ML-r2SCAN+rVV10 with HSE06 band edges gives MgGeP2(110) (I-42d) on MgO(100) (Fm-3m) a valence band lineup (MgGeP2 measured from MgO) of 1.71 eV.
ML-r2SCAN+rVV10 with HSE06 band edges predicts that Ge4As2Te7(0001) (R-3m) on CaCrO4(110) (I41/amd) has a valence band lineup (Ge4As2Te7 measured from CaCrO4) of 3.40 eV.
ML-r2SCAN+rVV10 with HSE06 band edges predicts that SiO2(101) (I-42d) on CaSb2O6(11-20) (P-31m) has a valence band lineup (SiO2 measured from CaSb2O6) of -0.12 eV.
ML-r2SCAN+rVV10 with HSE06 band edges gives InS(100) (Pnnm) on BaSi2O5(100) (Pnma) a valence band lineup (InS measured from BaSi2O5) of -0.78 eV.
ML-r2SCAN+rVV10 with HSE06 band edges gives InSe(0001) (R3m) on InGaAs2(100) (P-4m2) [zincblende (110)], coincidence cell 2 a valence band lineup (InSe measured from InGaAs2) of -0.70 eV.
ML-r2SCAN+rVV10 with HSE06 band edges gives P21/c ZnAs2(100) on P63/mmc WSe2(0001) a valence band lineup (ZnAs2 measured from WSe2) of 0.63 eV.
ML-r2SCAN+rVV10 with HSE06 band edges gives RbPrSe2(0001) (R-3m) on GaAs(111)A (F-43m), coincidence cell 3 (remark: 4f levels left out) a valence band lineup (RbPrSe2 measured from GaAs) of 0.95 eV.
ML-r2SCAN+rVV10 with HSE06 band edges predicts that Ag2SO4(001) (Fddd) on Li3TaO4(001) (C2/c) has a valence band lineup (Ag2SO4 measured from Li3TaO4) of 0.93 eV.
ML-r2SCAN+rVV10 with HSE06 band edges predicts that RbBr(100) (Fm-3m) on WS2(0001) (P63/mmc) has a valence band lineup (RbBr measured from WS2) of -1.15 eV.
ML-r2SCAN+rVV10 with HSE06 band edges predicts that LaSF(001) (P4/nmm) on NaYS2(10-14) (R-3m) has a valence band lineup (LaSF measured from NaYS2) of -0.38 eV.
ML-r2SCAN+rVV10 with HSE06 band edges gives NbBO4(110) (I41/amd) on MgTe(10-10) (P63mc) a valence band lineup (NbBO4 measured from MgTe) of -3.23 eV.
ML-r2SCAN+rVV10 with HSE06 band edges gives P-3m1 SrMg2Bi2(0001) on P63/mmc WS2(0001), fit 2 a valence band lineup (SrMg2Bi2 measured from WS2) of 1.64 eV.
ML-r2SCAN+rVV10 with HSE06 band edges gives Sr4P2O(001) (I4/mmm) on La2SiO5(010) (P21/c) a valence band lineup (Sr4P2O measured from La2SiO5) of 3.31 eV.
ML-r2SCAN+rVV10 with HSE06 band edges predicts that SiO2(001) (I-42d) on IrF3(10-14) (R-3c), coincidence cell 2 has a valence band lineup (SiO2 measured from IrF3) of -2.47 eV.
ML-r2SCAN+rVV10 with HSE06 band edges predicts that Fm-3m SrF2(110) on P-42m AgIn5Se8(001) has a valence band lineup (SrF2 measured from AgIn5Se8) of -3.09 eV.
ML-r2SCAN+rVV10 with HSE06 band edges gives MgAs4(101) (P41212) on Ge(100) (Fd-3m) a valence band lineup (MgAs4 measured from Ge) of -0.79 eV.